Machine-learning estimates, not calculations

| Formula | Functional | Remark | Work of separation [J/m2] |
|---|---|---|---|
| CuInSe2(110) [I-42d]/LaSF(001) [P4/nmm] junction | ML-predicted r2SCAN+rVV10 | - | 0.67 |
| I41/amd Sn(101) on F-43m ZnTe(110) | ML-predicted r2SCAN+rVV10 | this method failed a lab check: work of separation | 0.45 |
| YbHg(111) [Pm-3m]/BaI2(001) [Pnma] junction | ML-predicted r2SCAN+rVV10 | this method failed a lab check: work of separation | 0.75 |
| Rh(100) [Fm-3m]/BN(0001) [P63/mmc] junction | ML-predicted r2SCAN+rVV10 | this method failed a lab check: work of separation | 0.78 |
| SrPd5(0001) [P6/mmm]/BiOCl(001) [P4/nmm] junction | ML-predicted r2SCAN+rVV10 | this method failed a lab check: work of separation | 0.79 |
| ZrB12(110) [Fm-3m]/TaON(100) [P21/c] junction | ML-predicted r2SCAN+rVV10 | this method failed a lab check: work of separation | 2.19 |
| Ti5Si3(10-10) [P63/mcm]/Mo(110) [Im-3m] junction | ML-predicted r2SCAN+rVV10 | - | 4.81 |
| TbHg(100) [Pm-3m]/SrMg2N2(10-11) [P-3m1] junction | ML-predicted r2SCAN+rVV10 | this method failed a lab check: work of separation | 1.74 |
| P63/mmc Ti(10-10) on Pnma Cr3C(011) | ML-predicted r2SCAN+rVV10 | - | 5.18 |
| Cr3C2(001) [Pnma]/SiS2(010) [Ibam] junction | ML-predicted r2SCAN+rVV10 | this method failed a lab check: work of separation | 1.74 |
| SiO2(110) [I-42d]/LaVO4(001) [P21/c] junction | ML-predicted r2SCAN+rVV10 | - | 2.04 |
| WB(001) [I41/amd]/CaAg(010) [Cmcm] junction | ML-predicted r2SCAN+rVV10 | - | 2.15 |
| Fm-3m Ir(111) on Cmcm ZrSi(001) | ML-predicted r2SCAN+rVV10 | - | 4.56 |
| P63/mmc Sr(0001) on P6/mmm VB2(10-11) | ML-predicted r2SCAN+rVV10 | - | 2.03 |
| Mo3B2(201) [P4/mbm]/Ni3Se2(10-11) [R32] junction | ML-predicted r2SCAN+rVV10 | - | 2.48 |
| Fd-3m LaRh2(111) on Pm-3m PdCu3(111) | ML-predicted r2SCAN+rVV10 | - | 2.91 |